Estimates, from a fitted model

# ML-estimated ionization energy [electronvolts]; ML-estimated average atomic volume [Å³ per atom]; ML-estimated Debye characteristic temperature [K]; ML-estimated band gap [eV]
ZnAs₃H₂C₂Cl 6.2 18.11 204 2.61
ordered Zn₀.₅Hg₀.₅Ge₂As₂O₂ 5.9 19.57 249 1.70
Br3Co 7.2 26.4 147 1.76
Fe₄CoS₇ 5.7 16.00 378 0.41
BaAgTeF 4.5 24.7 197 2.45
KRbMnS₂ 3.3 28.0 212 2.86
GaP₀.₉₃Sb₀.₀₇ 5.7 20.8 423 2.04
ZnAl₆O₁₀ 8.1 9.26 836 7.38
Ca₃MoS₄ 4.5 22.2 364 1.87
Ce₂Cu₂O₅ 5.1 12.66 380 1.67
PAg₆FeS₆ 5.3 19.89 184 1.54
TeCl₂ 6.6 29.7 148 2.32
In1.6Sn0.4N2 (P63mc) 5.6 15.13 384 1.05
Rb3GaAs2 2.6 35.9 153 1.10
Cs₂LiBiBr₄.₃I₁.₇ 6.6 37.9 124 2.41
Cs₂(N₃)I 5.4 30.0 133 4.75
Zn₄SiS₆ 7.0 19.83 331 3.60
Ca₃.₆Pr₀.₄Bi₃ 3.8 32.0 187 0.36